Approximate values: calculated results with some random noise added.

Density functional theory with approximate r2SCAN meta-GGA puts the Gibbs energy of GB segregation for Ca in Cu at 550 K at -1.40 eV.
With exchange and correlation described by approximate HSE06 hybrid DFT, the metastable triple acceptor level (3−/2−) below Ec for the Mg(Hf)-Y(Hf) complex in HfO2 (Pca21) is 4.67 eV.
The 3D migration energy barrier Em for diffusion of interstitial N in zincblende InP (F-43m, charge state +1, unpaired electrons: 2) (remark: If the spin changes on the way, to 0 unpaired electrons, the barrier in r2SCAN could be as low as 1.08 eV; If the spin changes on the way, to 0 unpaired electrons, the barrier in HSE06 could be as low as 1.18 eV), according to approximate r2SCAN meta-GGA, is 1.75 eV.
Applied to C on Si's site next to Sc on Si's site in 4H-SiC (P63mc), approximate HSE06 hybrid DFT gives the complex binding energy (neutral defects, energy released on pairing) as about 1.02 eV.
The approximate HSE06 hybrid DFT functional places the complex binding energy (neutral defects, energy released on pairing) for Be on B's site next to S on N's site in BN (F-43m) at about 6.7 eV.
The approximate HSE06 + spin-orbit coupling result for the conduction band lineup (second layer measured from the first layer) of the CdS0.875Se0.125/Hg0.6875Zn0.3125S0.6875Te0.3125 heterojunction, (001) orientation, at the in-plane lattice constant of InP is -0.4 eV.
With the approximate HSE06 hybrid DFT functional, the valence band lineup (Si measured from Si0.75Ge0.25) for the interface of Si on Si0.75Ge0.25(001) (remark: the alloy is an ordered stand-in) works out to about 0.02 eV.
With the approximate HSE06 + spin-orbit coupling functional, the change in electron Schottky barrier height for P substituting for Si in the film (site 1, 2 Ge and 2 Si neighbors) of the amorphous Ti0.50(Si,Ge)0.50/Si0.5Ge0.5 contact (sample 11) works out to -0.19 eV.
Using approximate r²SCAN+rVV10 with HSE06 band edges, we find that the valence band lineup (bottom layer measured from the top layer) for 1L-aluminum oxychloride/1L-indium oxybromide (remark: this method failed a lab check: barrier for holes) is about 1.10 eV.
If you need the W_sep for titanium aluminide (110) on an indium phosphide (110) substrate (remark: this method failed a lab check: work of separation), approximate r²SCAN+rVV10 gives 1.76 J m-2.
The complex binding energy (neutral defects, energy released on pairing) that approximate HSE06 hybrid DFT assigns to the Hf(Y)-Si(Y) complex in cubic O3Y2 (Ia-3) is 1.40 eV.
Density functional theory with approximate r2SCAN meta-GGA puts the 3D migration energy barrier Em for diffusion of interstitial Si in diamond-cubic Ge (Fd-3m, charge state 0) at about 0.83 eV.
At the approximate HSE06 hybrid DFT level, the energy at the substitutional site in the third Si atomic layer relative to the main interface site for C in place of Ge or Si at the interface of Si0.5Ge0.5 on Si(001) (1.69×10¹⁴ per cm²) (remark: the alloy is an ordered stand-in) is about 0.00 eV.
Here the E(dopant in Al0.25Ga0.75N) − E(dopant in GaN) for substitutional S on the N site at the Al0.25Ga0.75N/GaN(0001) interface (incorporated dose: 2.85x10^14 at/cm2) is given by approximate HSE06 hybrid DFT as 0.13 eV.
In this work, the p-type Schottky barrier for a ScNi/H-terminated diamond(100) Schottky junction (remark: this method failed its lab check) at the approximate r²SCAN with HSE06 band edges level is about 1.5 eV.
